Estimates for ideal, clean interfaces

Pnma Ir2Si(001) on Im-3m Na(111) | surrogate r2SCAN+rVV10 | interface separation energy 1.8 J/m2
Mo(110) bonded to PdSi(111) (MnP structure) | surrogate r2SCAN+rVV10 (remark: this method has passed no lab check, and failed one on pairs that react) | work of interfacial separation per unit area 4 J/m2
Ba₂Nb₅O₉(001)/KSmS₂(10-14) junction | surrogate r2SCAN+rVV10 (remark: this method failed a lab check: work of separation) | interface separation energy 1.3 J/m2
TaIr₃(111)/DyH₂(111) junction | surrogate r2SCAN+rVV10 | interface separation energy 3.2 J/m2
Fm-3m Co(111) on P63mc GaN(10-10) | surrogate r2SCAN+rVV10 (remark: this method failed a lab check: work of separation) | interface separation energy 2.3 J/m2
V₆Si₅(011)/RbHoO₂(0001) junction | surrogate r2SCAN+rVV10 (remark: this method failed a lab check: work of separation) | interface separation energy 0.4 J/m2
LiGa(111)/TiAlN₂(001) [rock salt (100)] junction | surrogate r2SCAN+rVV10 | interface separation energy 1.4 J/m2
Mo₅Si₃(100)/BaNbO₃(110) junction | surrogate r2SCAN+rVV10 | interface separation energy 1.9 J/m2